Properties predicted by machine learning for known or invented materials:

Calculations on amorphous In20Ge20Te60 with ML-r²SCAN+rVV10 (remark: a learned potential made the glass) yield a mass density ρ_m of 5.6 g/cm3. Calculations on melt-quenched amorphous Si0.59B0.28Al0.13O1.09N0.47 with ML-r²SCAN+rVV10 (remark: a learned potential made the glass) yield a mass density ρ_m of 2.4 g/cm3. Calculations on melt-quenched amorphous ZrO2–Ta2O5–GeO2 (45.5 mol% ZrO2, 19.8 mol% Ta2O5, 34.7 mol% GeO2) with ML-r²SCAN+rVV10 (remark: a learned potential made the glass) yield a mass density ρ_m of 5.9 g/cm3. With ML-r²SCAN+rVV10, we obtain for amorphous Co74Si26 oxide (remark: a learned potential made the glass) a mass density ρ_m of 4.4 g/cm3. With ML-r²SCAN+rVV10, we obtain for melt-quenched amorphous SnO2–In2O3–SrO (65.9 mol% SnO2, 11.7 mol% In2O3, 22.3 mol% SrO) (remark: a learned potential made the glass) a mass density ρ_m of 6.2 g/cm3. With ML-r²SCAN+rVV10, we obtain for melt-quenched amorphous Al2O3–MgO–TiO2 (42.9 mol% Al2O3, 41.4 mol% MgO, 15.7 mol% TiO2) (remark: a learned potential made the glass) a mass density ρ_m of 3.1 g/cm3. With ML-r²SCAN+rVV10, we obtain for melt-quenched amorphous ZrO2-SiO2 (molar ratio 95:5) (remark: a learned potential made the glass) a mass density ρ_m of 5.4 g/cm3. With ML-r²SCAN+rVV10, we obtain for melt-quenched amorphous Ga16As29Se55 (at.%) (remark: a learned potential made the glass) a mass density ρ_m of 4.6 g/cm3. Calculations on amorphous N81Hf19 oxide with ML-r²SCAN+rVV10 (remark: a learned potential made the glass) yield a mass density ρ_m of 4.3 g/cm3. Calculations on amorphous Na51Si31Y18 oxide with ML-r²SCAN+rVV10 (remark: a learned potential made the glass) yield a mass density ρ_m of 3.1 g/cm3. Calculations on amorphous Si71Y21Al8 oxide with ML-r²SCAN+rVV10 (remark: a learned potential made the glass) yield a mass density ρ_m of 3.0 g/cm3. With ML-r²SCAN+rVV10, we obtain for amorphous Sr54Ba38Ir8 oxide (remark: a learned potential made the glass) a mass density ρ_m of 5.2 g/cm3. Calculations on melt-quenched amorphous Nb2O5-Ta2O5 (molar ratio 92:8) with ML-r²SCAN+rVV10 (remark: a learned potential made the glass) yield a mass density ρ_m of 4.3 g/cm3. Calculations on amorphous Fe77Zr14Ga5Ti4 with ML-r2SCAN (remark: a learned potential made the glass) yield a mass density ρ_m of 7.4 g/cm3. With ML-r2SCAN, we obtain for amorphous Co55Fe32Nb13 (remark: a learned potential made the glass) a mass density ρ_m of 8.5 g/cm3. With ML-r²SCAN+rVV10, we obtain for melt-quenched amorphous Ta2O5–HfO2–Nb2O5 (51.6 mol% Ta2O5, 38.7 mol% HfO2, 9.7 mol% Nb2O5) (remark: a learned potential made the glass) a mass density ρ_m of 7.5 g/cm3.